Calculated results with some random noise added

| formula | symmetry | system | theory | remark | result |
|---|---|---|---|---|---|
| θ-alumina | - | diffusion of interstitial K, q = +1 | approximate r²SCAN | - | migration barrier Em in the [0 1 0] direction 1 eV |
| monoclinic zirconia | - | diffusion of interstitial Be, q = +2 | approximate r²SCAN | - | migration barrier Em in the [0 0 1] direction 0.63 eV |
| fluorite-type calcium fluoride | - | diffusion of the Si_Ca-V_Ca complex, q = 0 | approximate r²SCAN | - | migration barrier for 3D diffusion 1.3 eV |
| zinc blende cadmium telluride | - | diffusion of the Sc_Cd-V_Cd complex, q = -1 | approximate HSE | - | migration barrier for 3D diffusion 0.67 eV |
| Cu2O | Pn-3m | Ni migration by the interstitial mechanism, cuprite, charge 0 | approximate HSE | At the highest saddle the closed shell isn't the lowest electronic state | migration barrier for 3D diffusion 0.92 eV |
| β-silicon nitride | - | diffusion of interstitial Ca, q = +2 | approximate r²SCAN | - | migration barrier Em in the [0 0 1] direction 0.04 eV |
| zinc blende gallium arsenide | - | diffusion of interstitial Ca, q = +2 | approximate r²SCAN | - | migration barrier for 3D diffusion 1.42 eV |
| ZrSiO4 | I41/amd | Mn migration by the interstitial mechanism, zircon-type, charge 0, unpaired electrons: 3 | approximate HSE | - | migration barrier Em in the [0 0 1] direction 0.46 eV |